85Nb₂O₅-15Al₂O₃ glass (mol%) | ML-r²SCAN+rVV10 (remark: a learned potential made the glass) | formation energy -2.88 eV atom⁻¹
YIrO2S (Pnma) | ML-HSE06+D3 | ΔEf -2.11 eV atom⁻¹